Estimates, from a fitted model

For each compound: ML-estimated ΔH_f [eV/atom]; ML-estimated atomic volume Ω [Å³]
S7Sc2Sn2 -1.25 22.3
PrSBr -2.37 27.7
YSi3Bi4HO13 -2.26 13.35
TeBr2 -0.32 33.8
HfAl1.12Zn1.88 (Pm-3m) -0.41 16.47
TiNiF6 -3.06 12.72
GeH2Se -0.07 18.02
CaCuPd2S6 (R-3c) -0.68 19.19